Estimates for ideal, clean interfaces

Ru (0001) on top of Ta-terminated Ta2N (10−11) by ML-estimated r²SCAN+rVV10 (remark: this method has passed no lab check, and failed one on pairs that react) → work of separation 5.4 J m-2
RuAl (110) [Pm-3m]/Ag2ZnSiS4 (010) [Pc] junction by ML-estimated r²SCAN+rVV10 (remark: this method failed a lab check: work of separation) → work of separation 1.6 J m-2